Approximate values from a learned model for possibly hypothetical materials (not calculations).

[ML-DFT-r2SCAN] ZrNb2Ru2O11 [Pnnm] (remark: without LO-TO splitting): highest Γ-point phonon frequency = 856 cm⁻¹
[ML-r2SCAN+U] F6InVZn [C2] (remark: without LO-TO splitting): highest Γ-point phonon frequency = 514 cm⁻¹
[ML-DFT-r2SCAN] B3LiO9Zn4 [P2/c] (remark: without LO-TO splitting): highest Γ-point phonon frequency = 1391 cm⁻¹
[ML-DFT-r2SCAN] CeHf7O16 [C2/m] (remark: without LO-TO splitting): highest Γ-point phonon frequency = 749 cm⁻¹
[ML-r2SCAN+U] BeO48W12Y11 [P1] (remark: without LO-TO splitting): highest Γ-point phonon frequency = 891 cm⁻¹
[ML-DFT-r2SCAN] Ge2SeS [R3m] (remark: without LO-TO splitting): highest Γ-point phonon frequency = 337 cm⁻¹
[ML-DFT-r2SCAN] Ag3O6Tb5 [Cmc21] (remark: without LO-TO splitting): highest Γ-point phonon frequency = 590 cm⁻¹
[ML-DFT-r2SCAN] Li2S9Zr7 [P-31m] (remark: without LO-TO splitting): highest Γ-point phonon frequency = 389 cm⁻¹
[ML-DFT-r2SCAN] Cu2MnS6Sb2 [Cmc21] (remark: without LO-TO splitting): highest Γ-point phonon frequency = 329 cm⁻¹
[ML-DFT-r2SCAN] Ni2SbSn [Pmmn] (remark: without LO-TO splitting): highest Γ-point phonon frequency = 238 cm⁻¹
[ML-r2SCANh] Nb2O7Sr2 [P21] (remark: without LO-TO splitting): highest Γ-point phonon frequency = 887 cm⁻¹
[ML-DFT-r2SCAN] YFe3(BO3)4 [R32] (remark: without LO-TO splitting): highest Γ-point phonon frequency = 1306 cm⁻¹
[ML-r2SCAN+U] Sr4Ca2Zn2Cr8O5F30 [C2/c] (remark: without LO-TO splitting): highest Γ-point phonon frequency = 737 cm⁻¹
[ML-DFT-r2SCAN] Fe6IrSn6 [Imm2] (remark: without LO-TO splitting): highest Γ-point phonon frequency = 265 cm⁻¹
[ML-DFT-r2SCAN] BaCaO3Zn [C2/m] (remark: without LO-TO splitting): highest Γ-point phonon frequency = 582 cm⁻¹
[ML-DFT-r2SCAN] Ag3Se4Sn [I-42m] (remark: without LO-TO splitting): highest Γ-point phonon frequency = 215 cm⁻¹